Estimated by a model fitted to DFT

crystal	functional	remark	work of separation [J/m²]
InGaP2 (112) [P-4m2] [zincblende (110)]/CdP2 (100) [Pna21] interface	surrogate r²SCAN+rVV10	-	1
Y4C5 (010) [Pbam]/MoS2 (0001) [R3m] interface	surrogate r²SCAN+rVV10	this method failed a lab check: work of separation	1.1
NbN (100) [Fm-3m]/Li (110) [Im-3m] interface	surrogate r²SCAN+rVV10	-	1.7
CsBr (100) [Pm-3m]/KF (100) [Fm-3m] interface	surrogate r²SCAN+rVV10	-	0.1
Fe3O4 (100) [Fd-3m]/KSmS2 (10-14) [R-3m] interface	surrogate r²SCAN+rVV10	this method failed a lab check: work of separation	1
ScPd3 (111) [Pm-3m]/ScPt3 (111) [Pm-3m] interface	surrogate r²SCAN+rVV10	-	4.3
Pm-3m TiRu(110) on I4/mmm Pt2Si(100)	surrogate r²SCAN+rVV10	-	4.1
NbN (100) [Fm-3m]/WB (112) [I41/amd] interface	surrogate r²SCAN+rVV10	-	3.3
Ti5Al2C3 (0001) [R-3m]/Ba4As2O (001) [I4/mmm] interface	surrogate r²SCAN+rVV10	this method failed a lab check: work of separation	1.5
ScS (100) [Fm-3m]/Tl (10-10) [P63/mmc] interface	surrogate r²SCAN+rVV10	-	0.6
Mo2B (211) [I4/mcm]/CsPbCl3 (100) [Pm-3m] interface	surrogate r²SCAN+rVV10	this method failed a lab check: work of separation	1.3
Ir (111) [Fm-3m]/HfB12 (110) [Fm-3m] interface	surrogate r²SCAN+rVV10	-	6.2
Pnma NiSi(011) on I4/mmm Pa(101)	surrogate r²SCAN+rVV10	-	4
F-43m InAs(110) on P63/mmc WS2(0001)	surrogate r²SCAN+rVV10	-	0.2
Fm-3m LuS(100) on Im-3m W(100)	surrogate r²SCAN+rVV10	-	2.4
Fm-3m LuN(100) on F-43m AlAs(110)	surrogate r²SCAN+rVV10	-	0.8
MoB (110)–Au (111) interface	surrogate r²SCAN+rVV10	this method has passed no lab check, and failed one on pairs that react	2.6
Cr3C (010) [Pnma]/Nb2C (100) [Pnma] interface	surrogate r²SCAN+rVV10	-	4.8
F-43m GaAs(100) on F-43m LiAlSi(100)	surrogate r²SCAN+rVV10	-	2.8
LaNbO4 (110) [C2/c]/Se (10-10) [P3121] interface	surrogate r²SCAN+rVV10	-	0.5
Ir3Si (001) [I4/mcm]/GeAsSe (001) [Pnna] interface	surrogate r²SCAN+rVV10	this method failed a lab check: work of separation	2.1
TiAl3 (001) [I4/mmm]/ZrSe3 (101) [P21/m] interface	surrogate r²SCAN+rVV10	this method failed a lab check: work of separation	2.1
MoO2 (010) [P21/c]/Y2C (0001) [R-3m] interface	surrogate r²SCAN+rVV10	-	3.3
Hf(0001) on V2C(111) (ζ-Fe2N structure)	surrogate r²SCAN+rVV10	this method has passed no lab check, and failed one on pairs that react	4.2